a-Zr0.43Ti0.27Nb0.19Hf0.11O2.095 | ML-r2SCAN with HSE06's shift (remark: a learned potential made the glass; this method failed a lab check) | estimated E_Tauc 4.27 eV
a-Zr0.96Sr0.04O1.96 | ML-r2SCAN with HSE06's shift (remark: a learned potential made the glass; this method failed a lab check) | estimated E_Tauc 5.08 eV
amorphous Y50Si36La14 oxide | ML-r2SCAN with HSE06's shift (remark: a learned potential made the glass; this method failed a lab check) | estimated E_Tauc 6.01 eV
amorphous Zr91La9 oxynitride with 50% N | ML-r2SCAN with HSE06's shift (remark: a learned potential made the glass; this method failed a lab check) | estimated E_Tauc 2.98 eV
amorphous Si59Al21B20 oxide | ML-r2SCAN with HSE06's shift (remark: a learned potential made the glass; this method failed a lab check) | estimated E_Tauc 7.17 eV
a-HfZrLaOxNy (Hf:Zr:La = 45:32:23, O:N = 74:26) | ML-r2SCAN with HSE06's shift (remark: a learned potential made the glass; this method failed a lab check) | estimated E_Tauc 3.58 eV
amorphous Fe46B28Zr20Si6 oxide | ML-r2SCAN with HSE06's shift (remark: a learned potential made the glass; this method failed a lab check) | estimated E_Tauc 4.32 eV
a-Si0.55Al0.42P0.03O1.805 | ML-r2SCAN with HSE06's shift (remark: a learned potential made the glass; this method failed a lab check) | estimated E_Tauc 6.48 eV
amorphous Si82Fe18 oxide | ML-r2SCAN with HSE06's shift (remark: a learned potential made the glass; this method failed a lab check) | estimated E_Tauc 5.14 eV
amorphous Hf48Nb39Zr13 oxide | ML-r2SCAN with HSE06's shift (remark: a learned potential made the glass; this method failed a lab check) | estimated E_Tauc 4.34 eV
a-In0.13Ge0.87 | ML-r2SCAN with HSE06's shift (remark: a learned potential made the glass; this method failed a lab check) | estimated E_Tauc 0.31 eV
a-Al0.92Ti0.08O1.54 | ML-r2SCAN with HSE06's shift (remark: a learned potential made the glass; this method failed a lab check) | estimated E_Tauc 4.31 eV